Machine-learning estimates for possibly hypothetical materials

When Li3LuAs2 (Ibam) is calculated with ML-r2SCAN + SOC, the valence spin splitting is 0.00 meV.